However they are worded, all statements below give machine-learned estimates of the named method's results, not calculations or measurements. Some random noise has been added.

System: the ($\mathrm{Al_{i}}$–$\mathrm{W_{i}}$) defect complex in zinc-blende Si$_{0.5}$Ge$_{0.5}$ (#216, alloy in an ordered configuration); functional: ML-HSE06 hybrid DFT; binding energy for neutral pair from neutral constituents (energy released on pairing): 0.8 eV.
Method: ML-HSE06 hybrid DFT; property: binding energy (positive if they attract) (between neutral defects); structure: the Sc_{i}-Cu_{Si} associate in zinc-blende Si0.5Ge0.5 (atomically ordered alloy); value: 1.99 eV.
Result for molybdenum at an interstitial site added to a monovacancy with four N substituted in its first shell in Si, ML-HSE06 hybrid DFT level, interstitial trapping energy (energy before capture minus energy after, neutral charge states throughout): 0.22 eV.
In the ML-HSE06 hybrid DFT description of a Cr–N defect pair (CrSi–NSi) in zinc-blende SiGe (modeled as an ordered alloy), the binding energy (positive if they attract) (between neutral defects) is 1.01 eV.
For a system consisting of Cu on Ge's site next to Se on Ge's site in diamond-cubic Ge (Fd-3m), the ML-HSE06 hybrid DFT binding energy for neutral defects (positive if bound) is about 2.3 eV.
Entry for the complex formed by substitutional lanthanum and substitutional titanium (La_Si–Ti_Si) in diamond cubic Si (#227): ML-HSE06 hybrid DFT E_bind (neutral pair from neutral constituents, isolated defects minus complex) = 2.8 eV.
With ML-HSE06 hybrid DFT, the E_b (energy released on pairing) for neutral defects for Hf on Si's site next to interstitial Nb in zinc-blende SiGe (F-43m, an ordered alloy) is 1.14 eV.
The short answer is that the ML-HSE06 hybrid DFT cluster binding energy (isolated neutral vacancy and dopants minus the neutral cluster) for a cluster of one Ga and one N substituted next to a vacancy in Si is 3.55 eV.
In the case of carbon at an interstitial site held at a cluster of three In substituted next to a vacancy in diamond-cubic Ge (Fd-3m), the capture energy (drop in energy on adding one neutral interstitial to the neutral cluster) from ML-HSE06 hybrid DFT is 4.0 eV.
The ML-HSE06 hybrid DFT association energy for neutral pair from neutral constituents (positive if bound) for the Feᵢ-Hfᵢ complex in α-Ge is about 2.2 eV.
The ML-HSE06 hybrid DFT prediction for the E_b (positive if bound) for neutral pair from neutral constituents of a nearest-neighbor Hf_Ge–Y_Ge pair in zinc blende SiGe (ordered alloy) is about 1.8 eV.
Turning to the defect in diamond cubic Si (Fd-3m) made by adding the B_i defect to a dopant-vacancy complex of composition S4V, the ML-HSE06 hybrid DFT incremental binding energy (separate cluster and interstitial minus the combined complex, all neutral) amounts to about 1.6 eV.
The ML-HSE06 hybrid DFT data give the binding energy (positive if they attract) (between neutral defects) for a La_Si-Wᵢ pair in Si-I as 2.3 eV.
In the ML-HSE06 hybrid DFT description of Na on a lattice site complexed with Sn on a lattice site (Na_{Si}–Sn_{Si}) in silicon-I, the binding energy (isolated defects minus complex) for neutral pair from neutral constituents is 0.9 eV.
For the full dissociation energy (cost of separating the cluster into a vacancy and individual dopants, all neutral) of the vacancy-centred SeS3V cluster in α-germanium, ML-HSE06 hybrid DFT yields about 8.8 eV.
In this work, the binding energy of the added interstitial for germanium containing interstitial tantalum attached to a dopant-vacancy complex of composition SV (remark: all defects neutral) at the ML-HSE06 hybrid DFT level is 2.36 eV.
In the ML-HSE06 hybrid DFT description of a complex of a Ga atom occupying a Ge lattice site and a W interstitial in zinc-blende GeSi (an ordered alloy), the binding energy of the complex for neutral defects (positive means attraction) is 1.2 eV.
